Estimates, from a fitted model

Columns: ML-estimated band gap [eV]; ML-estimated atomic volume Ω [Å³ per atom]; ML-estimated volume modulus [GPa]
B₀.₆Ga₀.₄As | 1.64 16.91 109
Nb₀.₆Ta₀.₄NO | 2.03 10.78 280
Sb₈Sr₉S₂₁ | 1.92 26.1 36.4
HgIn₀.₈Cr₁.₂Se₄ | 0.83 24.1 51
Sc0.7Lu0.3FeO3 | 1.88 10.94 184
Ga₁.₆Sb₀.₄Te₀.₁₅ | 0.79 22.9 48.8
EuK₃P₂S₈ | 1.90 26.2 21.2
LiKSiSe₃ | 2.90 26.5 20.6